Surrogate-model predictions

Formula	Functional	Remark	Result
LaCuO3(01-12) [R-3c]/Ni3N(0001) [P6322] stack	ML-predicted r2SCAN+rVV10	-	work per unit area to separate the interface into two free surfaces 3.82 J/m^2
Pnnm FeAs2(010) on Pmc21 AlInN2(100) [wurtzite (11-20)]	ML-predicted r2SCAN+rVV10	-	work per unit area to separate the interface into two free surfaces 1.58 J/m^2
Sb(0001) [R-3m]/MgPd(111) [Pm-3m] stack	ML-predicted r2SCAN+rVV10	-	work per unit area to separate the interface into two free surfaces 1.92 J/m^2
P63/mcm Hf5Ge3(10-10) on P42/mnm ZnF2(100)	ML-predicted r2SCAN+rVV10	this method failed a lab check: work of separation	work per unit area to separate the interface into two free surfaces 2.65 J/m^2
Rh(001) on a Ti-terminated CaTiO3(010) substrate	ML-predicted r2SCAN+rVV10	this method failed a lab check: a work of adhesion's change between two substrates	reversible work per unit area to separate the interface into two free surfaces 1.92 J/m^2
Pt(111) [Fm-3m]/CuAlO2(11-20) [P63/mmc] stack	ML-predicted r2SCAN+rVV10	this method failed a lab check: work of separation	work per unit area to separate the interface into two free surfaces 1.69 J/m^2
ZrGeO4(001) [I41/a]/RbBr(100) [Fm-3m] stack	ML-predicted r2SCAN+rVV10	-	work per unit area to separate the interface into two free surfaces 0.4 J/m^2
WC(10-11) [P-6m2]/Cu3TaSe4(110) [P-43m] stack	ML-predicted r2SCAN+rVV10	this method failed a lab check: work of separation	work per unit area to separate the interface into two free surfaces 1.73 J/m^2